Surrogate-model predictions

| crystal | symmetry | system | method | remark | result |
|---|---|---|---|---|---|
| α-Al2O3 | - | nearest-neighbor pair of Be substituting for Al and an As atom occupying an O site | estimated HSE06 | shallow levels aren't counted | ε(+2/+1) referenced to the valence band edge 2.48 eV |
| zinc-blende GaAs | F-43m | C on As's site next to interstitial Ni | ML-estimated HSE06 | shallow levels aren't counted | location of ε(+1/0) above the valence band edge 0.3 eV |
| monoclinic HfO2 | P21/c | Hf atom at an interstitial site beside an extra, interstitial Fe atom | ML-estimated HSE06 | shallow levels aren't counted | transition level for +2/+1 relative to the VBM 4.46 eV |
| 4H-SiC | - | Mg atom occupying a Si site beside F replacing a C atom | ML-predicted HSE06 | shallow levels aren't counted | thermodynamic 0/-1 level above the valence band 1.88 eV |